Surrogate-model predictions

We ran estimated r2SCAN+rVV10 on P-3m1 HfTe2(0001) on top of P-3m1 SnSe2(0001) (remark: this method failed a lab check: work of separation) and found that its separation work is 0.32 J/m². When Fm-3m ScAs(100) on top of C2/m Ni3Sn4(100) is calculated with estimated r2SCAN+rVV10, the separation work is 1.98 J/m². When Fm-3m Cu(100) on top of Cmce LaOS(111) is calculated with estimated r2SCAN+rVV10 (remark: this method failed a lab check: work of separation), the separation work is 1.16 J/m². We ran estimated r2SCAN+rVV10 on the B-terminated aluminium diboride-type YB2(0001)–Mg(0001) interface (remark: this method has passed no lab check, and failed one on pairs that react) and found that its ideal work of separation (W_sep) is 4.22 J/m². When P63/mmc Pt2Si3(0001) on P-3m1 Ho2O2Se(01-11) is calculated with estimated r2SCAN+rVV10 (remark: this method failed a lab check: work of separation), the separation work is 1.58 J/m². We ran estimated r2SCAN+rVV10 on Fddd TiSi2(010) on P63/mmc Sr(0001) and found that its separation work is 1.86 J/m². We ran estimated r2SCAN+rVV10 on the ζ-Fe2N-type Mo2C(101)–CuZn(110) interface (remark: this method has passed no lab check, and failed one on pairs that react) and found that its ideal work of separation (W_sep) is 3 J/m². We ran estimated r2SCAN+rVV10 on the FeB-type HfSi(111)–Sr(001) interface (remark: this method has passed no lab check, and failed one on pairs that react) and found that its ideal work of separation (W_sep) is 1.52 J/m². We ran estimated r2SCAN+rVV10 on I4/m Hf5Te4(100) on top of Pm-3m PdCu3(100) and found that its separation work is 1.66 J/m². We ran estimated r2SCAN+rVV10 on Pm-3m CsPbF3(100) on top of P42/mnm TiO2(100) and found that its separation work is 0.47 J/m². When Fd-3m LuIr2(100) on I4/mcm Cr5B3(001) is calculated with estimated r2SCAN+rVV10, the separation work is 5.1 J/m². When P6422 TaSi2(0001) on top of P63/mmc Co(0001) is calculated with estimated r2SCAN+rVV10, the separation work is 4.53 J/m².